Compound	Symmetry	Case	Method	Remark	Result
monoclinic In3Te3N	P21/m	-	ML-HSE06	-	estimated energy gap 0.18 eV
GaSb/Al0.5Ga0.5As0.25Sb0.75 on InP(001)	-	-	ML-HSE06+SOC	this method failed a lab check	valence band offset (GaSb relative to Al0.5Ga0.5As0.25Sb0.75) 0.44 eV
Ag (100)/1L-PbI2 contact	-	-	ML-r2SCAN+rVV10	-	ideal work of separation (unrelaxed) 0.40 J/m^2
orthorhombic La4NiZr2N7 (lanthanum nickel zirconium nitride)	Cmcm	(0 2 1)-oriented surface	ML-r2SCAN	-	work function 2.37 eV
HfZr3W8	R3m	-	ML-r2SCAN	-	rigidity modulus 92 GPa
In0.25Ga0.75As/In0.0625Al0.75Ga0.1875As0.3125P0.6875 on GaAs(001)	-	-	ML-HSE06+SOC	this method failed a lab check	conduction band offset (In0.0625Al0.75Ga0.1875As0.3125P0.6875 relative to In0.25Ga0.75As) 0.20 eV
PbNbSiO6·H2O	P21/c	-	ML-r2SCAN	-	mh* 2.72 m0
tetragonal Nb2B (niobium boride)	I4/mcm	(0 0 1)-oriented surface	ML-r2SCAN	-	work function 4.81 eV
orthorhombic Hg2CaZnS4 (mercury calcium zinc sulfide)	Pmn21	temperature: 300	ML-r2SCAN	-	average lattice thermal conductivity κL at room temperature without isotope scattering (Boltzmann transport equation, r2SCAN) 0.75 W/m-K
amorphous W-N-Ni (20 at.% N and 12 at.% Ni, balance W)	-	-	ML-r2SCAN	a learned potential made the glass	per-atom formation energy 0.16 eV/atom
orthorhombic SnSi5 (tin silicide)	Imm2	-	ML-r2SCAN	-	bulk modulus K 82 GPa
AlAs1−xSbx (x = 0.875)/InxAl1−xSb (x = 0.375) heterojunction, coherently strained to (001)-oriented InP	-	-	ML-HSE06+SOC	this method failed a lab check	conduction band offset (In0.375Al0.625Sb relative to AlAs0.125Sb0.875) -0.05 eV